Estimated by a model fitted to DFT

* NbTe2(20-1)/LaNbO4(22-1) interface: ML-estimated r2SCAN+rVV10 (remark: this method failed a lab check: work of separation) work of separation 0.45 J m⁻²